At the ML-r2SCAN meta-GGA level, the (111) facet of Y3Ni3O8 in C2, #5 shows an ionization energy of 4.6 eV.